Estimated by a model fitted to DFT

hexagonal LiPd (10-11)/tetragonal V3B2 (110) junction
functional: ML-r²SCAN+rVV10
separation work: 3.3 J/m²

tetragonal Zr3Te (100)/MoSi2-type TaNi2 (001) junction
functional: ML-r²SCAN+rVV10
separation work: 3.5 J/m²

P4/mbm RbAlF4(001) on P21/c TaON(100)
functional: ML-r²SCAN+rVV10
separation work: 0.3 J/m²

B2 VTc (111)/rhombohedral Ca2PI (0001) junction
functional: ML-r²SCAN+rVV10
remark: this method failed a lab check: work of separation
separation work: 0.8 J/m²

defect chalcopyrite ZnIn2Se4 (100)/cubic ZnSe (110) junction
functional: ML-r²SCAN+rVV10
separation work: 0.3 J/m²

cubic HfN (100)/orthorhombic LaRh (111) junction
functional: ML-r²SCAN+rVV10
separation work: 1.8 J/m²

hexagonal HfB2 (10-11)/β-WP2 (010) junction
functional: ML-r²SCAN+rVV10
separation work: 2.1 J/m²

C15 HfMo2 (110)/cubic AuZn (110) junction
functional: ML-r²SCAN+rVV10
separation work: 3.9 J/m²

rhombohedral LiPb (10-11)/monoclinic Nb2Se (001) junction
functional: ML-r²SCAN+rVV10
separation work: 1.1 J/m²

P4/mmm FePt(001) on Fm-3m SrF2(111)
functional: ML-r²SCAN+rVV10
remark: this method failed a lab check: work of separation
separation work: 0.6 J/m²

I-43m Pd16S7(110) on Pmmn Ag3Sn(001)
functional: ML-r²SCAN+rVV10
separation work: 2.3 J/m²

P4/mbm YB4(001) on P-3m1 Ta2C(10-10)
functional: ML-r²SCAN+rVV10
separation work: 5.4 J/m²